These calculated values have been blurred a little, so none is exact.

In approximate hybrid DFT (HSE06), the partition energy (inside In0.5Ga0.5As less inside InP) associated with substitutional S on the As or P site at the In0.5Ga0.5As/InP(001) heterointerface (1.43×10¹⁴ cm⁻²) is about 0.08 eV.
The approximate hybrid DFT (HSE06) number for the partition energy (inside Ge less inside Si) of B in place of Ge or Si at the interface of Ge on Si(110) (1.59×10¹⁴ per cm²) is -0.60 eV.
The approximate hybrid DFT (HSE06) functional places the partition energy (inside Ge less inside Si0.25Ge0.75) for sulfur replacing germanium or silicon at the interface between the Ge layer and the Si0.25Ge0.75(001) substrate (1.59×10¹⁴ cm⁻²) (remark: the alloy is an ordered stand-in) at about 0.20 eV.
Approximate DFT (r2SCAN) predicts the partition energy (inside Ge less inside Si) for interstitial fluorine at the interface of germanium grown on (110)-oriented silicon (1.59×10¹⁴ cm⁻²) to be about 0.04 eV.
For the partition energy (inside Si0.5Ge0.5 less inside Si) of magnesium occupying Ge or Si lattice sites at the interface of Si0.5Ge0.5 on (111)-oriented silicon (1.95×10¹⁴ cm⁻²) (remark: the alloy is an ordered stand-in), approximate hybrid DFT (HSE06) yields -0.52 eV.
[approximate DFT (r2SCAN)] The partition energy (inside In0.5Al0.5P less inside In0.5Ga0.5P) for B in place of Al, Ga or In at the interface of In0.5Al0.5P on In0.5Ga0.5P(001) (1.55×10¹⁴ per cm²) is about 0.06 eV.
System: nitrogen occupying Ge or Si lattice sites at the interface of Si0.5Ge0.5 on (110)-oriented silicon (1.19×10¹⁴ cm⁻²) (remark: another sort of site lies lower; the alloy is an ordered stand-in); functional: approximate hybrid DFT (HSE06); partition energy (inside Si0.5Ge0.5 less inside Si): about -0.15 eV.
